compound, space group, system, functional, remark, (0/-1) CTL above the VBM [eV]
C12H14N2S6, P-1, C self-interstitial, ML-HSE06, further charges may be stable, 2.14
CuHg2AlSe4, I-4, Cu vacancy, ML-DD-RSH-CAM, further charges may be stable, 0.05
C3H4BN2F3, P-1, C vacancy, ML-HSE06, further charges may be stable, 4.18
γ-Sr2GeSe4, -, Al on the Ge site, ML-DD-RSH-CAM, further charges may be stable, 0.81
Ba2Zr3O8, C2/m, N on the O site, ML-r²SCAN with HSE06 band edges, further charges may be stable, 1.92
RaZn2(AsO4)2, P21/c, Cr on the Zn site, ML-r²SCAN with HSE06 band edges, further charges may be stable, 4.36
thulium(III) sulfide, Immm, S vacancy, ML-HSE06, further charges may be stable; 4f levels left out, 2.91
In2O3, R-3c, Mg on In's site, ML-r²SCAN with HSE06 band edges, further charges may be stable, 0.98